Machine-learning estimates, not calculations

| compound | symmetry | system | theory | migration barrier [eV] |
|---|---|---|---|---|
| diamond-cubic Si | - | Sb–vacancy pair moving on the Si sublattice, q=0 | estimated hybrid DFT (HSE06) | 1.32 |
| SiGe | F-43m | vanadium migration by the interstitial mechanism, ordered zinc-blende, charge 0 | surrogate DFT (r2SCAN) | 1.39 |
| zincblende ZnS | - | Zr–vacancy pair moving on the Zn sublattice, q=-2 | surrogate hybrid DFT (HSE06) | 1.63 |
| rhombohedral TaLiO3 | - | Be hopping between interstitial positions, q=+2 | surrogate DFT (r2SCAN) | 1.03 |
| bulk 2H-WS2 | - | P hopping between interstitial positions, q=0 | estimated DFT (r2SCAN) | 0.82 |
| WC-type TaN | - | Sb–vacancy pair moving on the Ta sublattice | ML-DFT (r2SCAN) | 3.51 |
| Al2O3 | C2/m | Sb migration by the vacancy mechanism, θ-phase, on Al's site, paired with a vacancy of Al, charge -1 | surrogate DFT (r2SCAN) | 3.03 |
| polar orthorhombic HfO2 | - | Ba hopping between interstitial positions, q=+2 | surrogate DFT (r2SCAN) | 1.93 |
| BN | P63/mmc | Cr migration by the interstitial mechanism, hexagonal, charge +1 | ML-predicted DFT (r2SCAN) | 0.31 |
| zincblende AlAs | - | Br hopping between interstitial positions, q=-1 | estimated hybrid DFT (HSE06) | 1.04 |
| bulk 2H-MoS2 | - | vanadium hopping between interstitial positions, q=+1 | estimated hybrid DFT (HSE06) | 1.17 |
| Nb | Im-3m | Pt migration by the vacancy mechanism, bcc, on Nb's site, paired with a vacancy of Nb | ML-predicted DFT (r2SCAN) | 1.4 |
| bixbyite In2O3 | - | N hopping between interstitial positions, q=+1 | surrogate DFT (r2SCAN) | 1.88 |
| TiO2 | I41/amd | Cu migration by the interstitial mechanism, anatase, charge +3 | ML-predicted DFT (r2SCAN) | 0.97 |
| Ti | P63/mmc | H migration by the vacancy mechanism, hcp, on Ti's site, paired with a vacancy of Ti | ML-predicted DFT (r2SCAN) | 0.86 |
| zircon-type ZrSiO4 | - | Al hopping between interstitial positions, q=+1 | ML-estimated hybrid DFT (HSE06) | 1.19 |